Machine-learning estimates, not calculations

Q: What does ML-estimated r2SCAN+rVV10 give for hexagonal Ru(0001) grown on hexagonal C(0001)?
A: The work of separation is 0.78 J/m².

Task: estimate the ML-estimated r2SCAN+rVV10 result for P63/mmc La(0001) on I-42m Cu2HgGeS4(110) (remark: this method failed a lab check: work of separation).
Answer: work of separation 2.56 J/m²

Task: estimate the ML-estimated r2SCAN+rVV10 result for cubic MgAu(111) grown on fcc Ag(111).
Answer: work of separation 2 J/m²

Q: What does ML-estimated r2SCAN+rVV10 give for CdSb-type ZnAs(010) grown on tetragonal CaMoO<sub>4</sub>(001)?
A: The work of separation is 0.43 J/m².

Q: What does ML-estimated r2SCAN+rVV10 give for CaCu5-type YCo<sub>5</sub>(10-10) grown on fcc Pt(100)?
A: The work of separation is 4.38 J/m².

Q: What does ML-estimated r2SCAN+rVV10 give for Pnma SrCaGe(001) on P212121 ZnO2H2(010)?
A: The work of separation is 1.93 J/m².

Task: estimate the ML-estimated r2SCAN+rVV10 result for orthorhombic ZrSi(010) grown on cubic ZnSe(110) (remark: this method failed a lab check: work of separation).
Answer: work of separation 0.57 J/m²

Q: What does ML-estimated r2SCAN+rVV10 give for cubic NbO(110) grown on NaCl-type ThGe(100)?
A: The work of separation is 1.84 J/m².

Q: What does ML-estimated r2SCAN+rVV10 give for hexagonal Sc<sub>5</sub>Ge<sub>3</sub>(10-10) grown on bcc Ta(110)?
A: The work of separation is 3.89 J/m².

Q: What does ML-estimated r2SCAN+rVV10 give for TiSi<sub>2</sub>(111) (Fddd) grown on cubic ZrN(100)?
A: The work of separation is 1.73 J/m².

Q: What does ML-estimated r2SCAN+rVV10 give for hexagonal MoC(10-10) grown on tetragonal Zr<sub>2</sub>Ni(101)?
A: The work of separation is 4.69 J/m².

Task: estimate the ML-estimated r2SCAN+rVV10 result for cubic TmMg(110) grown on hexagonal LaSeF(10-10) (remark: this method failed a lab check: work of separation).
Answer: work of separation 1.58 J/m²